- Li2TlCa4InO8 (Cmmm, No. 65): ML-r²SCAN ε∞ (r2SCAN) 4.05
- BrOF (Cmcm, No. 63): ML-r2SCAN+U+rVV10 and HSE06 clamped-ion dielectric permittivity ε(∞) 3.42